Compound, Space group, Case, Method, Remark, Result
Mg3Rh3Sb, R-3m, -, ML-r2SCAN, -, plasma frequency 3.6 eV
amorphous As43Ga7Se18S32, -, -, ML-r²SCAN+D3, a learned potential made the glass, formation energy per atom -0.1 eV atom⁻¹
Gd3Mn2Na2O13Ti3, P2_1/m, -, ML-HSE06, -, clamped-ion dielectric permittivity ε(∞) 4.6
Nb(110) deposited on PbWO4(101), -, -, ML-r²SCAN+rVV10 with HSE06 band edges, -, φBn 1.2 eV
"amorphous hafnium silicon oxynitride (Si/(Hf+Si) = 0.19, N/(N+O) = 0.48)", -, -, ML-r²SCAN+rVV10, a learned potential made the glass, modulus of elasticity in tension 160 GPa
Ca2InN8Sr2Ta2Tl, Cm, -, ML-G0W0 with spin-orbit coupling, -, predicted band gap 2.7 eV
tetragonal ZrH2(112) deposited on trigonal Ta2N(10-10), -, -, ML-r²SCAN+rVV10, this method failed a lab check, ideal work of separation (W_sep) 3.5 J/m²
P-4m2 AlInP2(100) [zincblende (110)] on Fd-3m Si(110), -, -, ML-r²SCAN+rVV10 with HSE06 band edges, -, valence band offset (AlInP2 relative to Si) -0.6 eV
Re3Ge3Sb2N, Amm2, -, ML-r2SCAN, -, K0 173 GPa
interface between Os and GaN(000-1), -, -, ML-r²SCAN with HSE06 band edges, this method failed a lab check, φBn 1.2 eV
rhombohedral LiNbO3(11-20) deposited on cubic Si(111), -, -, ML-r²SCAN+rVV10, this method failed a lab check, ideal work of separation (W_sep) 1.8 J/m²
Ge7N25, P1, "germanium vacancy, in the growth that favours it most", ML-r²SCAN with HSE06 band edges, further charges may be stable, formation energy (EF = Eg/2) 2.9 eV
C6Cs2IrLiN6, Fm-3m, -, ML-r2SCAN, -, formation energy per atom -0.3 eV atom⁻¹
AlMo9Sn2, I-43m, "neutral molybdenum vacancy, Mo-rich", ML-r2SCAN, -, formation energy E_f 2.0 eV
a-Pb0.47Te0.22S0.2Se0.11, -, -, ML-r²SCAN with HSE06's shift, a learned potential made the glass; this method failed a lab check, predicted band gap energy by the Tauc method 1.1 eV
interface between ScAs and Si(110), -, -, ML-r²SCAN with HSE06 band edges, this method failed a lab check, φBn 0.5 eV